Estimated by a model fitted to DFT

Calculations on Rh(001) on B-ended TiB2(0001) (aluminium diboride structure) with surrogate r2SCAN+rVV10 (remark: this method has passed no lab check, and failed one on pairs that react) yield an ideal work of separation (W_sep) of 5.8 J/m^2.